# Values estimated by a neural network for real and hypothetical materials (not calculations)

Calculations on an Ac substitutional on Sr (Ac(Sr)) in RaSr5O6 in P-1 with ML-hybrid DFT (HSE06) (remark: further charges may be stable) yield a (+/0) thermodynamic transition level above the valence band edge of 4.3 eV. Calculations on Pa3P in P6/mmm with ML-DFT (r2SCAN) yield a Drude plasma frequency of 3.9 eV. Calculations on amorphous Ga58Al24Nb18 oxide with ML-r2SCAN+rVV10 (remark: a learned potential made the glass) yield a material density of 4.6 g cm⁻³. With ML-r2SCAN+rVV10, we obtain for Ta10Ge7 in P-31m a K0 of 208 GPa. Calculations on the (51-1) facet of LaHf4P3 in Cm with ML-r2SCAN+D4 yield an E_vac − EF of 3.4 eV. With ML-r2SCAN+rVV10, we obtain for the (0001) facet of bismuth sesquioxide (Bi2O3) in R-3m an E_vac − E_VBM of 5.8 eV. With ML-r2SCAN+rVV10, we obtain for 1L TiS3 on an Ir(110) electrode a rigid work of separation of 3.1 J/m2. Calculations on the (111) surface of Sr2CoSi3 in Fmmm with an ML model of the study of adsorption in HSE06+D4 (starting from r2SCAN's structures) yield a HSE06-D4 adsorption energy of OH of -1.6 eV. Calculations on Bi4SeO2 in R-3m with ML-r2SCAN+D4 yield a heat of formation of -0.6 eV atom⁻¹. With ML-r2SCAN+rVV10 with HSE06 band edges, we obtain for PrMg(110)/BaZrO3(100) (remark: this method failed a lab check; 4f levels left out) an electron Schottky barrier of 0.4 eV. Calculations on TmY3Sc4O12 in Pm with ML-DFT (r2SCAN) (remark: without LO-TO splitting) yield a highest-frequency Γ mode without LO–TO splitting of 673 1/cm. With ML-DFT (r2SCAN), we obtain for LiAg3Ru2O6 in C2/m (remark: without LO-TO splitting) a highest-frequency Γ mode without LO–TO splitting of 640 1/cm. Calculations on NpCo2 in I4/mcm with ML-DFT (r2SCAN) yield an estimated bandgap of 0.0 eV. Calculations on amorphous Ti73Hf17Y10 oxide with ML-r2SCAN+rVV10 (remark: a learned potential made the glass) yield a modulus of elasticity of 129 GPa. With ML-r2SCAN+rVV10, we obtain for AlGaGe4Sb2Te12 in R-3 an isotope-pure κph at T = 300 K, averaged over directions (BTE, r2SCAN) of 1.2 W/m·K. Calculations on a RbF(100)/AlInP2(112) [zincblende (110)] heterostructure with ML-r2SCAN+rVV10 with HSE06 band edges yield a valence band discontinuity ΔEv (positive if higher in RbF) of -3.3 eV. Calculations on K2AuH3 in C2/c with ML-DFT (r2SCAN) yield an estimated bandgap of 1.8 eV. With an ML model of a dielectric-dependent hybrid with spin–orbit coupling, we obtain for the La0.5Bi0.5AlO3/LaAlO3 interface, (001) orientation, at the in-plane lattice constant of PrScO3 (remark: this method failed a lab check) a conduction band discontinuity ΔEc (positive if higher in LaAlO3) of 1.0 eV. Calculations on V8Ge3CO28 in Pnma with ML-DFT (r2SCAN) (remark: without LO-TO splitting) yield a highest-frequency Γ mode without LO–TO splitting of 1360 1/cm. With ML-DFT (r2SCAN), we obtain for BaRaCaMgGe2O8 in P2/m (remark: without LO-TO splitting) a highest-frequency Γ mode without LO–TO splitting of 820 1/cm. Calculations on 1L PdSe2 on a RuO2(110) electrode with ML-r2SCAN+rVV10 with HSE06 band edges (remark: this method failed a lab check) yield an electron Schottky barrier of 1.3 eV. Calculations on PmSmYBiF12 in P42/m (at 300 K) with ML-DFT (r2SCAN) yield a κ_lat without phonon-isotope scattering of 1.7 W/m·K. Calculations on the interface between Au(111) and Ti-terminated Ti5Si3(0001) with ML-r2SCAN+rVV10 (remark: this method failed a lab check) yield a work of separation of 3.3 J/m2. Calculations on the (130) facet of Sr11InP9 in Iba2 (from the bulk band edges) with ML-hybrid DFT (HSE06) yield an E_vac − E_VBM of 3.4 eV. With ML-r2SCAN+rVV10, we obtain for glassy 29.3La2O3–49.6SiO2–21.1B2O3 (mol%) (remark: a learned potential made the glass) a material density of 4.2 g cm⁻³. Calculations on the Si0.90625Ge0.09375/In0.0625Al0.6875Ga0.25As0.0625P0.75Sb0.1875 interface, (001) orientation, at the in-plane lattice constant of Si with ML-HSE06 with spin–orbit coupling (remark: this method failed a lab check) yield a valence band discontinuity ΔEv (positive if higher in Si0.90625Ge0.09375) of -0.1 eV. Calculations on BaMn5CuS7 in P2 with ML-DFT (r2SCAN) yield a mh* of 3 mₑ. Calculations on Ti8Se3(001)/orthorhombic SrZrO3(010) with ML-r2SCAN+rVV10 (remark: this method failed a lab check) yield a work of separation of 2.0 J/m2. With ML-DFT (r2SCAN), we obtain for NaGdP4O12 in C2/c (temp. 300 K) a κ_lat without phonon-isotope scattering of 1.8 W/m·K. With ML-r2SCAN with HSE06 band edges, we obtain for Ba on Bi's site in BaBi2B4O10 in P21/c (remark: further charges may be stable) a (0/-) thermodynamic transition level above the valence band edge of 1.2 eV. With ML-DFT (r2SCAN), we obtain for AcPtRh2 in Cmcm a shear modulus G of 48 GPa. With ML-r2SCAN+rVV10, we obtain for Sr3Y15ZrSnBi19 in C2/m a shear modulus G of 32 GPa.